AgYb5Y6 in Cmmm, orthorhombic was studied in ML-r2SCAN, where its Poisson coefficient equals 0.257.
Hg3CuYK2Te6 in C2/c, monoclinic was studied in ML-r2SCAN+rVV10, where its predicted derivative of the band gap with respect to ln V equals 0.39 eV.